Neither calculated nor measured, every value below is a machine-learned model's estimate of what the named method would find. Some random noise has been added.

In the ML-predicted r2SCAN description of a single Te atom replacing Si at the interface of amorphous Mg0.8Al0.2O1.1 on Si(001) (remark: an idealized interface; a learned potential made the glass), the dopant segregation energy is about -0.4 eV.
We consider the Ta(110)/N-ended ε-Fe2N-type Ta2N(11-21) interface after the addition of Si at 0.15 monolayer coverage (remark: this method has passed no lab check, and failed one on pairs that react), for which the ML-predicted r2SCAN+rVV10 relaxed interfacial work of separation is 3.67 J/m2.
For P substituting for Y paired with a single Ta atom replacing Y at nearest-neighbour distance in Y2O3 (Ia-3), the pair binding energy (energy of the isolated neutral defects minus that of the neutral pair) expected from ML-predicted HSE06 is 1.59 eV.
ML-predicted HSE06 binding energy (neutral pair relative to its separate neutral parts, positive if bound) for the first-neighbour pair formed by the Co_Zr substitutional defect and substitutional Na on the Zr site in ZrO2 (P21/c): about -0.1 eV.
In the case of a vacancy decorated with one N and one Al on adjacent substitutional sites in silicon (remark: all defects neutral), the total binding energy from ML-predicted HSE06 is about 4.37 eV.
[ML-predicted r2SCAN+rVV10] The relaxed work of separation for the Pt(111)/fluorite-type PbF2(111) junction incorporating 3.3e14 O atoms per square centimetre (remark: this method failed a lab check: a work of adhesion's change between two substrates) is 0.6 J/m2.
